Predictions of a model fitted to DFT for known or invented materials (not first-principles results):

## Y5SnSe5 [C2/m]
ML-r²SCAN results
formation energy from the elements: -1.95 eV/atom

## KYCu4 [P4/nbm]
ML-r²SCAN results
formation energy from the elements: 0.02 eV/atom